Fr2RbScF6 in Fm-3m
functional: ML-r²SCAN shifted to the HSE06 gap
Abbe number: 82